Estimates from a network trained on simulations for real and hypothetical materials (not simulated directly):

Compound & Space group & Case & Theory & ω at 50% κph accumulation [cm-1] \\
\hline
Ag3Bi2Br9 & P63/mmc & 300 K & ML-r2SCAN+U+rVV10 & 17.3 \\
Na4ZrO4 & P-1 & 300 K & ML-r²SCAN & 58.5 \\
Y7In3Ru3O21 & P-1 & at 300 K & ML-r²SCAN & 58.0 \\
SrCaAlF7 & P2/c & at 300 K & ML-r²SCAN & 54.5 \\
Lu4As2O9 & P1 & 300 K & ML-r²SCAN & 36.1 \\
Na4CdAs2 & R-3m & 300 K & ML-r2SCAN+rVV10 & 38.2 \\
AgAl5Se8 & P-42m & 300 K & ML-r2SCAN+rVV10 & 48.8 \\
Sr3Lu3RuO7 & P2/c & at 300 K & ML-r²SCAN & 52.2 \\
BaSe4 & C2/c & 300 K & ML-r2SCAN+rVV10 & 26.5 \\
Na2HfF6 & P-31m & at 300 K & ML-r²SCAN & 46.0 \\
KHg2(BO3)Br2 & R32 & at 300 K & ML-r²SCAN & 32.9 \\
Zn3WO6 & P63/mcm & 300 K & ML-r²SCAN & 53.9 \\